Estimates, from a fitted model

Each compound, then its ML-estimated Debye temperature Θ_D [K]
Ba0.42Ni4Sb3.6Sn8.4 | 261
BiPbPd | 150
NaAl0.94Ga0.06Si | 373
BaBiNi | 162
AsNbRh | 310
Te2Pd0.43Au0.57 | 182
Si2Te6Rh3 | 202
MgSe4Sn2 | 198